Ba2PbBiO6 (C2/m) by ML-r²SCAN => vl 4.6 km s⁻¹
U8CSe3S4 (R-3m) by ML-r²SCAN => imaginary part of the dielectric function at 633 nm 11
BiRhF7 (P21/c, No. 14) by ML-r²SCAN => hole DOS mass mdh 7 m_0
Zr3AlGe3W3 (Pm, No. 6) by ML-r²SCAN => elastic tensor component C33 309 GPa
ordered AgAlTe1.5Se0.5 (C2, No. 5) by ML-r²SCAN+rVV10 and r²SCAN => Fröhlich coupling constant α for holes 0.4
RhPdCuSb (F-43m, No. 216) by ML-r²SCAN => average interband contribution to Im(ε) in the 800–2500 nm range 14
NaErS2 (R-3m), at 300 K by ML-r²SCAN => lattice thermal conductivity along the c axis 2.2 W/mK
Zr2CuBa (Amm2) by ML-r²SCAN => volume-normalised absorption cross-section of a small spherical particle in water over 400–700 nm 19 μm²/μm³
Pd3Zn (Pm-3m) by ML-r²SCAN => specific heat capacity at constant volume cV (T = 298 K) 0.25 kJ/(kg K)
CuInSiS4 (I-4, No. 82), N substituting for S (NS) by ML-HSE06 (remark: further charges may be stable) => (0/-) charge transition level below the CBM 1.5 eV
LaVOs2 (P4/mmm, No. 123) by ML-r²SCAN => magnetisation μ0M 0.03 T
Zr6FeAs2 (P-62m, No. 189) by ML-r²SCAN => density of states at the Fermi energy including spin-orbit interaction 0.7 per eV per atom
Sc2InN (R-3m, No. 166) by ML-r²SCAN => imaginary part of the interband dielectric function at 3 eV 10
Ti4V3Mn5 (Amm2, No. 38) by ML-r²SCAN => slope of ln(magnetic moment) vs. ln(volume) 3.2
NaAsTeO6 (P-43m, No. 215) by ML-r²SCAN => optical index n 1.9
La4Ni2IrCu (I41/acd, No. 142) by ML-r²SCAN => ρ_calc 8.0 g/cm^3